Calculated results with some random noise added

Compound	System	Method	Remark	Result
monoclinic HfO2	first-neighbour pair formed by one Sc atom in place of a host Hf atom and the Ba-on-Hf substitution	approximate HSE06	-	binding energy when E_F lies at mid-gap 0.07 eV
silicon	Ga_Si-Cu_i pair	approximate HSE06	-	binding energy, neutral complex from neutral partners 1.78 eV
Hf0.5Zr0.5O2 in hafnia's polar orthorhombic form, with Hf and Zr in alternate (001) planes	one Sc atom in place of a host Hf atom and substitutional Al on the Zr site side by side	approximate HSE06	Al_Zr–Sc_Hf(+2) can rearrange into a lower defect; the host may rearrange around Al_Zr–Sc_Hf(+2); Al_Zr–Sc_Hf can rearrange into a lower defect; the host may rearrange around Al_Zr(+1); the host may rearrange around Sc_Hf(+1)	binding energy associated with Al_Zr(+1) + Sc_Hf(+1) → Al_Zr–Sc_Hf(+2) 1.06 eV
β-Ga2O3	Be at a Ga site paired with substitutional S on the O sublattice	approximate HSE06	-	neutral complex dissociation energy 0.93 eV